LiCs₂YCl₆ (P2₁/c) by ML-r2SCAN shifted to the HSE06 gap + SOC → lowest photon energy with direct absorption coefficient α_dir ≥ 1 μm⁻¹ 6.4 eV